Surrogate-model predictions

When the F_O-P_La pair in hexagonal La2O3 (P-3m1) is calculated with estimated HSE06 (remark: shallow levels aren't counted), the (+1/-1) level measured from the valence band maximum is 4.19 eV.
We ran surrogate HSE06 on substitutional S on the Si sublattice diffusing with a Si vacancy, q = -1 in 4H-SiC and found that its activation energy for migration is 4.58 eV.
We ran ML-estimated HSE06 on a complex of substitutional Be on the In sublattice and Na substituting for In in bixbyite In2O3 (Ia-3) and found that its binding energy evaluated at the conduction band's bottom is -0.51 eV.
We ran ML-HSE06 on the 1NN complex of a vacant N site with the As-on-N substitution in wurtzite AlN (remark: shallow levels aren't counted) and found that its location of ε(+3/+2) above the valence band edge is 0.92 eV.
When a complex of interstitial N and a single K interstitial at nearest-neighbour separation in tetragonal SrTiO3 is calculated with ML-HSE06, the defect-pair binding energy for K_i(+1) + N_i(-1) → K_i–N_i(0) is 0.19 eV.
When interstitial Co carrying total charge +2 in Si (Fd-3m) (diamond-cubic) is calculated with surrogate r2SCAN, the rate-limiting migration barrier is 0.62 eV.
We ran ML-HSE06 on a complex of indium on the hafnium site and a cobalt interstitial in baddeleyite-type HfO2 (remark: shallow levels aren't counted) and found that its +2/+1 level, VBM-referenced is 1.62 eV.
When Be on the Al sublattice with Fe on the Al sublattice as its nearest neighbour in sapphire (Al2O3) is calculated with surrogate HSE06 (remark: shallow levels aren't counted), the energy of the -1/-2 transition above the valence band top is 4.77 eV.
We ran ML-estimated HSE06 on the nearest-neighbour pair of Y on the Ge sublattice and Na at a site normally held by Ge in rutile GeO2 (remark: shallow levels aren't counted) and found that its ε(-2/-3) − E_V is 2.04 eV.
When the Fe interstitial as a nearest neighbour of S at a site normally held by O in α-quartz SiO2 is calculated with estimated HSE06, the pair binding energy for a Fermi level at mid-gap is 0.21 eV.
When mobile interstitial Pt in charge state +2 in zinc-blende InP is calculated with ML-predicted r2SCAN, the migration barrier is 1.12 eV.
We ran surrogate HSE06 on a Sr atom occupying a Mo site beside a P atom occupying a S site in bulk 2H-MoS2 (remark: shallow levels aren't counted) and found that its -1/-2 level relative to the VBM is 1.13 eV.
We ran ML-HSE06 on Si on Hf's site next to interstitial C in HfZrO4 (Pc) (an ordered alloy) (remark: shallow levels aren't counted) and found that its +2/0 charge-state transition energy above the VBM is 3.36 eV.
We ran ML-r2SCAN on Na_Ga bound to a nearest-neighbour Ga vacancy with charge -5 in GaN (wurtzite) and found that its long-range migration barrier is 2.24 eV.
We ran ML-predicted HSE06 on Mg at a Zn site next to P in place of one O atom in wurtzite ZnO (remark: shallow levels aren't counted) and found that its +1/0 level relative to the VBM is 1.02 eV.
When Si replacing a W atom paired with Sn at a W site in 2H-WS2 is calculated with estimated HSE06, the fixed-charge binding energy for Si_W(-1) + Sn_W(-2) → Si_W–Sn_W(-3) is -0.59 eV.
When Be occupying one B site with substitutional F on the N site as its nearest neighbour in BN (F-43m) is calculated with estimated HSE06, the binding energy (positive if they attract) (between neutral defects) is 5.54 eV.
When the Be_Zr-C_O complex in monoclinic ZrO2 is calculated with ML-estimated HSE06, the binding energy of the pair in charge state -4 is -0.81 eV.
When migration of interstitial As in C (Fd-3m) (diamond-cubic, charge +1) is calculated with surrogate r2SCAN, the energy barrier for diffusion (excluding formation) is 4.11 eV.
When N on O's site next to interstitial Cr in periclase (MgO) is calculated with estimated HSE06 (remark: shallow levels aren't counted), the transition level above valence band (0/-1) is 5.76 eV.
We ran ML-predicted HSE06 on a Cd atom occupying a Ga site paired with a N interstitial in β-Ga2O3 and found that its charge-conserving binding energy for Cd_Ga(-1) + N_i(+1) → Cd_Ga–N_i(0) is 0.67 eV.
We ran ML-estimated r2SCAN on K_int in charge state +1 in cuprite Cu2O and found that its activation energy for migration is 0.24 eV.
When interstitial Co in charge state +3 in InGaAs2 (ordered zinc-blende) is calculated with estimated HSE06, the rate-limiting migration barrier is 0.79 eV.
When interstitial Be next to interstitial F in bixbyite Y2O3 is calculated with ML-estimated HSE06, the binding energy (positive if they attract) (Be_i(+2) + F_i(-1) → Be_i–F_i(+1)) is 0.95 eV.